Machine-learning estimates, not calculations

Pnma CoB(001) on top of I4/mmm Pt₂Si(101) by ML-predicted r2SCAN+rVV10 → work of separation W_sep 3.28 J/m²
I4/m Ta4N5(001) on P4/mbm KAlF4(001) by ML-predicted r2SCAN+rVV10 (remark: this method failed a lab check: work of separation) → work of separation W_sep 0.44 J/m²
P-6m2 LiPd(10-10) on Fm-3m PbSe(100) by ML-predicted r2SCAN+rVV10 (remark: this method failed a lab check: work of separation) → work of separation W_sep 1.59 J/m²
P6/mmm MgB₂(10-11) on top of I-42m NiSi₃P₄(100) by ML-predicted r2SCAN+rVV10 (remark: this method failed a lab check: work of separation) → work of separation W_sep 1.71 J/m²
La(111)/Ni₂B(101) stack by ML-predicted r2SCAN+rVV10 (remark: this method has passed no lab check, and failed one on pairs that react) → work of separation W_sep 3.65 J/m²
Fm-3m Ag(100) on top of P-42₁c Pd₄Se(001) by ML-predicted r2SCAN+rVV10 → work of separation W_sep 2.7 J/m²
I-42d CuGaTe₂(110) on top of I-42d AgInSe₂(110) by ML-predicted r2SCAN+rVV10 → work of separation W_sep 0.93 J/m²
P6/mmm LaCu2(10-10) on P42/mnm MoO2(100) by ML-predicted r2SCAN+rVV10 → work of separation W_sep 2.42 J/m²
P6₃/mmc Zr(10-10) on top of Pm-3n Mo₃Si(100) by ML-predicted r2SCAN+rVV10 → work of separation W_sep 4.88 J/m²
P6₃/mmc WB₂(0001) on top of R-3m Ba₂NF(10-14) by ML-predicted r2SCAN+rVV10 (remark: this method failed a lab check: work of separation) → work of separation W_sep 2 J/m²
Ag(111)/Mo₂N(001) stack by ML-predicted r2SCAN+rVV10 (remark: this method has passed no lab check, and failed one on pairs that react) → work of separation W_sep 2.26 J/m²
Pm-3m ZrIr₃(100) on top of P-6m2 GaSe(0001) by ML-predicted r2SCAN+rVV10 (remark: this method failed a lab check: work of separation) → work of separation W_sep 1.24 J/m²
Im-3m W(110) on Fm-3m Na2O(110) by ML-predicted r2SCAN+rVV10 (remark: this method failed a lab check: work of separation) → work of separation W_sep 1.61 J/m²
Fm-3m HfN(100) on top of P4/nmm Ba₂OTe(001) by ML-predicted r2SCAN+rVV10 (remark: this method failed a lab check: work of separation) → work of separation W_sep 0.61 J/m²
P6/mmm ThNi₂(10-10) on top of Cmc2₁ MoP₂(021) by ML-predicted r2SCAN+rVV10 → work of separation W_sep 3.96 J/m²
I4/mcm W5Si3(110) on I-42d CdSnP2(110) by ML-predicted r2SCAN+rVV10 (remark: this method failed a lab check: work of separation) → work of separation W_sep 2.76 J/m²
Pm-3m PrCd(110) on top of I4/mmm TiH₂(101) by ML-predicted r2SCAN+rVV10 → work of separation W_sep 1.66 J/m²
P4₂/mnm RuO₂(100) on top of Pm-3m CuAu₃(100) by ML-predicted r2SCAN+rVV10 → work of separation W_sep 1.65 J/m²
P-62m TaN(10-11) on top of P6₃/mmc V₂AlC(0001) by ML-predicted r2SCAN+rVV10 → work of separation W_sep 4.47 J/m²
Cr(110) on Ta3N5(110) (pseudobrookite structure) by ML-predicted r2SCAN+rVV10 (remark: this method failed its lab check) → work of separation W_sep 2.67 J/m²
P6₃/mmc La(0001) on top of Pnma YScO₃(100) by ML-predicted r2SCAN+rVV10 (remark: this method failed a lab check: work of separation) → work of separation W_sep 1.62 J/m²
C2/c Y2GeO5(10-1) on F-43m Li2AgSb(100) by ML-predicted r2SCAN+rVV10 → work of separation W_sep 1.28 J/m²
Fm-3m Au(110) on top of R-3c AlF₃(10-11) by ML-predicted r2SCAN+rVV10 (remark: this method failed a lab check: work of separation) → work of separation W_sep 0.32 J/m²
Fm-3m CaF₂(111) on top of R-3m TlSbTe₂(0001) by ML-predicted r2SCAN+rVV10 → work of separation W_sep 0.19 J/m²